These notes report only estimates from a machine-learned model of what the named methods would give, not calculations or measurements. Some random noise has been added.

The value we adopt for the ML-estimated r2SCAN relaxed work of adhesion of the Au(111)-on-CoSi(110) (FeSi structure) interface carrying 8.6 S atoms per square nanometre (remark: not checked against measurements) is about 0.10 J/m2.
Note that the ML-estimated HSE06 complex binding energy (sum of the two neutral formation energies minus that of the neutral pair) for the Cd_Zn substitutional defect paired with interstitial S at nearest-neighbour distance in crystalline InGaZnO4, with Ga and Zn ordered in rows is 0.5 eV.
The ML-estimated HSE06 value of the neutral complex binding energy for the Ti interstitial next to the Cr interstitial in BN (F-43m) is 4.06 eV.
According to ML-estimated HSE06, the neutral-state binding energy for a pair of adjacent defects in monolayer MoTe2 comprising the Hf adatom and Zr at a site normally held by Te equals about 1.0 eV.
If you need the interface segregation energy (lowest-energy interface site minus semiconductor bulk site) for an interstitial Li atom at the buried interface of ZrPt3-covered SiGe(110) (remark: an idealized interface), ML-estimated r2SCAN gives -1.0 eV.
The pairing energy (isolated neutral defects minus neutral pair, positive if bound) for a pair of adjacent defects in α-Al2O3 comprising the Na interstitial and one S atom in an interstitial position, according to ML-estimated HSE06, is 4.5 eV.
